Estimates for ideal, clean interfaces

estimated r2SCAN+rVV10 gives TaAs(001)/Zn2V2O7(110) (remark: this method failed a lab check: work of separation) a work of separation of 2.78 J/m^2.

estimated r2SCAN+rVV10 gives Pt(110)/InSe(0001) [P-6m2] (remark: this method failed a lab check: work of separation) a work of separation of 1.27 J/m^2.

estimated r2SCAN+rVV10 predicts that TiRu(100)/PtS(101) (remark: this method failed a lab check: work of separation) has a work of separation of 3.82 J/m^2.

estimated r2SCAN+rVV10 gives CaIn2P2(10-10)/Ba3V2O8(01-12) a work of separation of 0.51 J/m^2.

estimated r2SCAN+rVV10 gives I4/mcm Mo5Ge3(110) on Pm-3m CsPbF3(110) (remark: this method failed a lab check: work of separation) a work of separation of 1.03 J/m^2.

estimated r2SCAN+rVV10 gives Au(001) bonded to Si-terminated W5Si3-structured W5Si3(110) (remark: this method has passed no lab check, and failed one on pairs that react) a work of separation of 2.35 J/m^2.

estimated r2SCAN+rVV10 predicts that ZrTe3(001)/ThRh3(111) has a work of separation of 1.79 J/m^2.

estimated r2SCAN+rVV10 gives TiAl(101) bonded to tugarinovite-structured WO2(100) (remark: this method has passed no lab check, and failed one on pairs that react) a work of separation of 2.48 J/m^2.

estimated r2SCAN+rVV10 predicts that HfSi2(010)/BaSe3(100) (remark: this method failed a lab check: work of separation) has a work of separation of 2.55 J/m^2.

estimated r2SCAN+rVV10 gives TlI(111)/ZnCN2(110) a work of separation of 0.35 J/m^2.

estimated r2SCAN+rVV10 predicts that YGe3(001)/Tc(0001) has a work of separation of 3.2 J/m^2.

estimated r2SCAN+rVV10 predicts that LaNi2(100)/Cu(110) has a work of separation of 3.06 J/m^2.

estimated r2SCAN+rVV10 gives WC(10-10)/Sr2NI(0001) (remark: this method failed a lab check: work of separation) a work of separation of 0.3 J/m^2.

estimated r2SCAN+rVV10 predicts that Pm-3m FeCo(110) on P63/mmc K3As(10-10) (remark: this method failed a lab check: work of separation) has a work of separation of 0.6 J/m^2.

estimated r2SCAN+rVV10 gives Fm-3m Ac(110) on I4/mmm Ba2SnO4(001) (remark: this method failed a lab check: work of separation) a work of separation of 1.01 J/m^2.

estimated r2SCAN+rVV10 predicts that LiZn(110)/NiSi2(110) has a work of separation of 2.17 J/m^2.

estimated r2SCAN+rVV10 predicts that Pnma Nb2C(201) on Pmc21 ScAlN2(100) [wurtzite (11-20)] (remark: this method failed a lab check: work of separation) has a work of separation of 2.31 J/m^2.

estimated r2SCAN+rVV10 gives Nb5Te4(100)/Li2CeP2(0001) (remark: this method failed a lab check: work of separation) a work of separation of 0.23 J/m^2.

estimated r2SCAN+rVV10 gives LaCrO3(001)/trigonal Si3N4(10-10) a work of separation of 4.3 J/m^2.

estimated r2SCAN+rVV10 predicts that P21/c Pd7Se2(001) on I4/mmm TiAl3(001) has a work of separation of 4.16 J/m^2.

estimated r2SCAN+rVV10 predicts that Hf(0001) bonded to zircon-structured YVO4(100) (remark: this method failed a lab check: a work of adhesion's change between two substrates) has a work of separation of 2.37 J/m^2.

estimated r2SCAN+rVV10 predicts that Cu(111)/Ti5Si3(0001) has a work of separation of 3.15 J/m^2.

estimated r2SCAN+rVV10 gives Zn(0001)/RbYS2(10-11) (remark: this method failed a lab check: work of separation) a work of separation of 0.36 J/m^2.

estimated r2SCAN+rVV10 gives Bi(0001) bonded to rock salt-structured SrO(001) (remark: this method failed a lab check: a work of adhesion's change between two substrates) a work of separation of 0.39 J/m^2.

estimated r2SCAN+rVV10 predicts that MgCN2(01-12)/trigonal SiO2(01-11) has a work of separation of 0.84 J/m^2.

estimated r2SCAN+rVV10 gives Mo2N(100)/Ag(110) a work of separation of 2.28 J/m^2.

estimated r2SCAN+rVV10 gives Ba2Nb5O9(001)/ZrC(100) a work of separation of 1.3 J/m^2.

estimated r2SCAN+rVV10 gives ScPt(111)/Fe(110) a work of separation of 3.25 J/m^2.

estimated r2SCAN+rVV10 predicts that Co2MnSi(111)/ZnGeAs2(110) (remark: this method failed a lab check: work of separation) has a work of separation of 2.68 J/m^2.

estimated r2SCAN+rVV10 predicts that Pnma Nb2C(100) on Cmce CoGe2(111) has a work of separation of 3.02 J/m^2.

estimated r2SCAN+rVV10 gives Ca(111)/LiZnN(100) (remark: this method failed a lab check: work of separation) a work of separation of 1.54 J/m^2.

estimated r2SCAN+rVV10 predicts that Nb6C5(110)/Ra(110) has a work of separation of 1.59 J/m^2.